Estimates for ideal, clean interfaces

[ML-predicted r2SCAN+rVV10] Fd-3m SrPd2(100) on Im-3m Fe(110): work of separation W_sep = 2.64 J m⁻²
[ML-predicted r2SCAN+rVV10] Rh(111)/BaMg2Bi2(10-11) junction (remark: this method failed a lab check: work of separation): work of separation W_sep = 2 J m⁻²
[ML-predicted r2SCAN+rVV10] Fm-3m YH2(110) on Fm-3m Al(111): work of separation W_sep = 1.52 J m⁻²
[ML-predicted r2SCAN+rVV10] LiPb(01-12)/bcc W(110) junction: work of separation W_sep = 2.35 J m⁻²